Learned estimates of DFT results for known or invented materials.

When NbZrGe [I4/mmm] is calculated with ML-r2SCAN, the plasma frequency is 4.16 eV. When Zr₆LaFe [C2/m] is calculated with ML-r2SCAN+rVV10, the plasma frequency is 2.56 eV. When Sn₃RhLa₂ [Pm] is calculated with ML-r2SCAN, the plasma frequency is 2.52 eV. When Ni₆Sc₂C [Fm3̄m] is calculated with ML-r2SCAN, the plasma frequency is 2.94 eV. When AuRh₂ReN [P4/mmm] is calculated with ML-r2SCAN, the plasma frequency is 5.17 eV. We ran ML-r2SCAN+U on MnCu₂Se₅ [Pbam] and found that its plasma frequency is 2.43 eV. When Sn₃CdCa₃ [P2₁/m] is calculated with ML-r2SCAN, the plasma frequency is 1.71 eV. We ran ML-r2SCAN+rVV10 on Zr6CoAs2S6 [Immm] and found that its plasma frequency is 2.63 eV. We ran ML-r2SCAN on Sn₂ScY₂ [P4/mbm] and found that its plasma frequency is 2.23 eV. When Ba4TiGa3 [Pmm2] is calculated with ML-r2SCAN, the plasma frequency is 1.69 eV. When ScY₃Ge₂C [Amm2] is calculated with ML-r2SCAN, the plasma frequency is 1.22 eV. We ran ML-r2SCAN on ZrCa₂N₂ [P3̄m1] and found that its plasma frequency is 3.48 eV. When La₈GeAs₅ [I4̄] is calculated with ML-r2SCAN+rVV10, the plasma frequency is 1.89 eV. We ran ML-r2SCAN+rVV10 on Y₈SiP₃S₄ [R3̄m] and found that its plasma frequency is 4.49 eV. We ran ML-r2SCAN on TaTi₂P [Cmcm] and found that its plasma frequency is 3.10 eV. When FeNi9Sb2 [P4/mmm] is calculated with ML-r2SCAN, the plasma frequency is 2.62 eV. When Pd₄Li₃Sb [Im3̄m] is calculated with ML-r2SCAN+rVV10, the plasma frequency is 5.08 eV. We ran ML-r2SCAN on Ga3Al [Pm-3m] and found that its plasma frequency is 9.91 eV. We ran ML-r2SCAN on Pt₃PdLa₃ [Imm2] and found that its plasma frequency is 3.40 eV. We ran ML-r2SCAN on Bi₂InTi₅ [I4/mcm] and found that its plasma frequency is 1.97 eV. When Ho3Mg3AuAgCu [P-6] is calculated with ML-r2SCAN, the plasma frequency is 3.76 eV. When Co₂La₃Ge₂H₃O [Imm2] is calculated with ML-r2SCAN, the plasma frequency is 1.70 eV. We ran ML-r2SCAN on RuGa2Al4 [Cmcm] and found that its plasma frequency is 3.52 eV. We ran ML-r2SCAN+rVV10 on Rb4Sc15S21 [Cm] and found that its plasma frequency is 1.93 eV.